A fitted model's guesses for materials that may not exist (not simulated directly):

[ML-r²SCAN] tetragonal W2Cu2Au in P4/mbm, tetragonal: reflectance (650 nm) = 55.8 %
[ML-r²SCAN] cubic ScRh2Al in Fm-3m, cubic: cohesive energy with spin-orbit coupling = 5.72 eV/atom
[ML-r²SCAN+rVV10] orthorhombic GeP3Sb4 in Imm2, orthorhombic: resistivity times mean free path along best axis = 13.1 ×10⁻¹⁶ Ω m²
[ML-r²SCAN] monoclinic NaRb3Cu4Te2O12 in C2/m, monoclinic: distance to the next valence band of its spin = 0.005 eV
[ML-r²SCAN] trigonal Gd3Th4TcC6 in P3m1, trigonal: absorption of a small sphere in water (700 to 1350 nm) = 6.94 μm²/μm³
[ML-r²SCAN] rhombohedral Co6Cu15Ag3Ge3Pt2 in R-3, rhombohedral: resistivity times mean free path = 16.4 ×10⁻¹⁶ Ω m²
[ML-r²SCAN] YOs4Si2 in P42/mnm: bulk over shear modulus = 2.53
[ML-r²SCAN] Zr3SnO8 in P2: widest phonon gap = 9 cm-1